Machine-learning estimates, not calculations

ML-predicted r²SCAN+rVV10 run on Al(110) grown on Hf5Ge3(10-10) finished: W_sep = 3.33 J/m2
ML-predicted r²SCAN+rVV10 run on Nb(110) grown on PtS(100) (remark: this method failed a lab check: work of separation) finished: W_sep = 3.23 J/m2
ML-predicted r²SCAN+rVV10 run on NiAl(110) on C-ended W2C(110) (ζ-Fe2N structure) (remark: this method has passed no lab check, and failed one on pairs that react) finished: W_sep = 2.6 J/m2
ML-predicted r²SCAN+rVV10 run on hexagonal ZnS(10-10) grown on Ge2Sb2Te5(0001) finished: W_sep = 0.26 J/m2
ML-predicted r²SCAN+rVV10 run on Ta2C(01-11) grown on NbSb2(10-1) finished: W_sep = 2.12 J/m2
ML-predicted r²SCAN+rVV10 run on Gd2BiO2(103) grown on Nb(110) finished: W_sep = 2.64 J/m2
ML-predicted r²SCAN+rVV10 run on Cr(110) grown on NbRuSb(100) (remark: this method failed a lab check: work of separation) finished: W_sep = 2.77 J/m2
ML-predicted r²SCAN+rVV10 run on HfB12(110) grown on InP(110) (remark: this method failed a lab check: work of separation) finished: W_sep = 2.23 J/m2